* Ag(100)–ML ZrSe3 interface: ML-r²SCAN+rVV10 work of separation without relaxation 1.18 J m-2
* Bi3Ga on HfSiO4: ML-r2SCAN (remark: a learned potential made the glass; this method failed a lab check) gate electrode EWF 4.38 eV
* triclinic Mg16Bi8Ge8AsP31(02-3) slab (space group P1, No. 1): ML-r2SCAN γ_surf 0.69 J m-2
* tetragonal YCr2Se4 (space group I4_1/amd, No. 141): ML-r2SCAN (remark: without LO-TO splitting) highest optical phonon frequency at Γ 267 cm⁻¹
* trigonal Te3H40C24O3 (space group P321, No. 150): ML-G0W0 with spin-orbit coupling predicted energy gap 4.39 eV
* monoclinic TiTaN3 (space group C2/m, No. 12): ML-HSE06 predicted energy gap 1.62 eV
* Ti0.85Bi0.15O1.93 glass: ML-r²SCAN+rVV10 (remark: a learned potential made the glass) dens. 4.88 g/cc
* orthorhombic SrCdSe2 (space group Pmn2_1, No. 31), Cd on the Se site: ML-DD-RSH-CAM (remark: further charges may be stable) (0/1-) thermodynamic transition level above the valence band edge 2.64 eV
* Rb3BaCu7S6 (space group P1): ML-r2SCAN hole eff. mass 1.43 m₀
* TeO2 (space group C2/c), Cr on Te's site, in the growth that favours it most: ML-r²SCAN+rVV10 with HSE06 band edges (remark: further charges may be stable) defect formation energy E^f for a mid-gap Fermi level 2.36 eV
* ThZrO4 (space group I41/amd), (110) surface, from the bulk band edges: ML-HSE06 IP 7.80 eV
* Co with Pd in solid solution (600 K): ML-r2SCAN segregation free energy at grain boundaries (ΔF_seg) -0.31 eV